Properties predicted by machine learning for materials that may not exist (not calculations):

1. Ni<sub>12</sub>InSn<sub>3</sub> (space group No. 123): ML-r2SCAN luminous transmittance of a 10 nm thick film 27 %
2. ZrCo<sub>2</sub>Au (space group No. 225): ML-r2SCAN luminous transmittance of a 10 nm thick film 16 %
3. YbY<sub>3</sub>B<sub>8</sub>Os<sub>4</sub> (space group No. 72): ML-r2SCAN luminous transmittance of a 10 nm thick film 28 %
4. Mg<sub>3</sub>RhPd<sub>2</sub>Ga<sub>3</sub> (space group No. 189): ML-r2SCAN luminous transmittance of a 10 nm thick film 33 %